crystal	space group	system	theory	remark	result
YGa contact to GaN (101̄0)	-	-	ML-r2SCAN	-	interfacial energy 0.6 J/m2
interface of CdSe with Al₀.₈₁₂₅Ga₀.₁₈₇₅As₀.₀₆₂₅Sb₀.₉₃₇₅, (110) orientation, at the in-plane lattice constant of InAs	-	-	ML-HSE06+SOC	this method failed a lab check	conduction band lineup (Al₀.₈₁₂₅Ga₀.₁₈₇₅As₀.₀₆₂₅Sb₀.₉₃₇₅ measured from CdSe) 1.2 eV
KNi₂SiO₇As	No. 2	-	ML-r2SCAN+U+rVV10	-	bulk modulus 87 GPa
crystalline Zr3MoN4 on amorphous HfSiO4	-	-	ML-r2SCAN	a learned potential made the glass	unrelaxed work of separation 1.5 J/m2
Sc₅Zr₁₃Hf₆P₁₂N₈	No. 10	-	ML-r2SCAN	-	bulk modulus 168 GPa
half-Heusler RuTaSb	-	O_Sb, at the allowed chemical potentials that minimize its formation energy	ML-r2SCAN with HSE06 band edges	further charges may be stable	ΔHf (EF = E_VBM + Eg/2) 6.2 eV
RbNaUCl₆ (rubidium sodium uranium chloride)	No. 163	(101̄2) slab, from the bulk band edges	ML-r2SCAN+U+rVV10	-	valence band maximum below the vacuum level 6.4 eV
Ag₆SeS₂	No. 12	Seᵢ	ML-r2SCAN+rVV10 with HSE06 band edges	further charges may be stable	trap level Et − Ev (+/0) 0.2 eV
YAl₇N₈ (yttrium aluminum nitride)	No. 8	N_Al	ML-r2SCAN with HSE06 band edges	further charges may be stable	trap level Et − Ev (0/-) 2.5 eV
Zn₄MoN₄ (zinc molybdenum nitride)	No. 166	(101̄7) slab	ML-r2SCAN	-	E_vac − EF 4.1 eV
ZnGa6RhF22	P1	(001) surface	ML-r2SCAN	-	valence band maximum below the vacuum level 7.2 eV
cubic CaTe (100) on a cubic SiGe (110) substrate	-	-	ML-r2SCAN+rVV10 with HSE06 band edges	-	valence band lineup (CaTe measured from SiGe) -0.9 eV
intermetallic Zr₂RuAl₃	No. 166	(0001) slab	ML-r2SCAN	-	E_vac − EF 3.7 eV
Ru	P63/mmc	dilute Mn solute	ML-r2SCAN	-	heat of solution with respect to the pure elemental solute 0.1 eV
RuCu₂Fe₁₀Zn₆Mg₅	No. 99	-	ML-r2SCAN	-	ωp 4.3 eV
Lu₃FeO₆ (lutetium iron oxide)	No. 148	Feᵢ, at the allowed chemical potentials that minimize its formation energy	ML-r2SCAN with HSE06 band edges	further charges may be stable	ΔHf (EF = E_VBM + Eg/2) 1.9 eV